Surrogate-model predictions

Calculations on Pm-3m NdHg(110)/P-3m1 CaCd2P2(0001) with ML-predicted r²SCAN+rVV10 (remark: this method failed a lab check: work of separation) yield a work of separation of 1.3 J/m². With ML-predicted r²SCAN+rVV10, we obtain for Pnnm PtGe2(010)/I4/mmm Mn2Au(110) a work of separation of 2.2 J/m². Calculations on Fm-3m YB12(110)/Cmcm Pd3S(001) with ML-predicted r²SCAN+rVV10 yield a work of separation of 3.2 J/m². With ML-predicted r²SCAN+rVV10, we obtain for Fm-3m Cu(100)/Cmcm HfGe2(021) a work of separation of 2.5 J/m². With ML-predicted r²SCAN+rVV10, we obtain for Pm-3m LuPd(110)/P-3m1 SrMg2Bi2(0001) (remark: this method failed a lab check: work of separation) a work of separation of 1.4 J/m². With ML-predicted r²SCAN+rVV10, we obtain for Pm-3m NbIr3(100) on Fd-3m Ge(110) (remark: this method failed a lab check: work of separation) a work of separation of 4.2 J/m². With ML-predicted r²SCAN+rVV10, we obtain for C2/m TaAs2(20-1)/C2/c GdNbO4(010) (remark: this method failed a lab check: work of separation) a work of separation of 0.6 J/m². With ML-predicted r²SCAN+rVV10, we obtain for Fm-3m ThP(100) on I41md NbAs(001) a work of separation of 2.8 J/m². Calculations on Pm-3m TiRu(100) on P6/mmm AlB2(0001) with ML-predicted r²SCAN+rVV10 yield a work of separation of 5.5 J/m². Calculations on P4/mmm MnGa(001)/P4/mmm FeNi(101) with ML-predicted r²SCAN+rVV10 yield a work of separation of 4.1 J/m². Calculations on I4/mcm Mo5Si3(101)/R-3 Mo3Te4(10-11) with ML-predicted r²SCAN+rVV10 yield a work of separation of 2.3 J/m². Calculations on P213 CoSi(110)/P4/mmm Ba2Nb5O9(001) with ML-predicted r²SCAN+rVV10 yield a work of separation of 1.5 J/m². With ML-predicted r²SCAN+rVV10, we obtain for Pbam Pb3O4(100)/P-3m1 La2O2Se(0001) a work of separation of 0.9 J/m². With ML-predicted r²SCAN+rVV10, we obtain for I4/mmm WSi2(001)/Pm-3m LaMg(100) a work of separation of 3.1 J/m². Calculations on Ia-3 AgSbF6(100)/I4/mmm Sr4As2O(001) with ML-predicted r²SCAN+rVV10 yield a work of separation of 1.5 J/m². Calculations on C2/c BiVO4(010)/Pm-3m K3OI(100) with ML-predicted r²SCAN+rVV10 yield a work of separation of 1.6 J/m². With ML-predicted r²SCAN+rVV10, we obtain for the SrSnO3(001)/Ce(111) interface (remark: this method failed a lab check: a work of adhesion's change between two substrates) a work of separation of 3.7 J/m². With ML-predicted r²SCAN+rVV10, we obtain for Pm-3m SrTl(111)/Pm-3m ThRh3(100) a work of separation of 3 J/m². Calculations on P-3m1 Ti2O(10-10) on P3121 GeO2(10-11) with ML-predicted r²SCAN+rVV10 (remark: this method failed a lab check: work of separation) yield a work of separation of 4.1 J/m². Calculations on Fm-3m Pt(111)/Pbam Y4C5(010) with ML-predicted r²SCAN+rVV10 yield a work of separation of 4.1 J/m². Calculations on Pm-3m TiRu(111)/Im-3m K(111) with ML-predicted r²SCAN+rVV10 yield a work of separation of 1.4 J/m². With ML-predicted r²SCAN+rVV10, we obtain for P63/mmc NiSb(0001)/Pm-3m TiRu(110) a work of separation of 4 J/m². With ML-predicted r²SCAN+rVV10, we obtain for I41/amd Sn(110)/Fm-3m ErAs(100) a work of separation of 0.9 J/m². With ML-predicted r²SCAN+rVV10, we obtain for I4/mcm CuAl2(211)/I41/amd Sn(100) a work of separation of 1.5 J/m². With ML-predicted r²SCAN+rVV10, we obtain for I4/m Nb4N5(100) on P-421m AgYTe2(101) (remark: this method failed a lab check: work of separation) a work of separation of 1.4 J/m². With ML-predicted r²SCAN+rVV10, we obtain for Fm-3m YSb(100)/Cmcm ZrGe2(010) a work of separation of 1.5 J/m². With ML-predicted r²SCAN+rVV10, we obtain for Im-3m Na(110) on P41212 SiO2(100) (remark: this method failed a lab check: work of separation) a work of separation of 2.7 J/m². Calculations on the MgWO4(−111)/Ga(010) interface with ML-predicted r²SCAN+rVV10 (remark: this method failed a lab check: a work of adhesion's change between two substrates) yield a work of separation of 0.7 J/m². With ML-predicted r²SCAN+rVV10, we obtain for P-3m1 Sc2C(0001)/P4/mbm Ta3B2(110) a work of separation of 3.8 J/m². With ML-predicted r²SCAN+rVV10, we obtain for Pm-3m ThRh3(100)/Fddd SrN6(011) (remark: this method failed a lab check: work of separation) a work of separation of 1.1 J/m². With ML-predicted r²SCAN+rVV10, we obtain for P6/mmm YSi2(10-11)/C2/m Al2O3(100) (remark: this method failed a lab check: work of separation) a work of separation of 0.3 J/m². With ML-predicted r²SCAN+rVV10, we obtain for Fd-3m Ti2C(110)/Pm-3m FeCo(110) a work of separation of 3.5 J/m².